| Formula | Symmetry | Case | Theory | Remark | Formation energy with Fermi level in mid gap [eV] |
|---|---|---|---|---|---|
| SrGe2P2 | P42mc | Si on P's site, in the growth that favours it most | ML-r2SCAN with HSE06 band edges | further charges may be stable | 1.93 |
| Ba5Sn2P6 | Pbam | K on Ba's site, in the growth that favours it most | ML-r2SCAN+rVV10 with HSE06 band edges | further charges may be stable | 0.62 |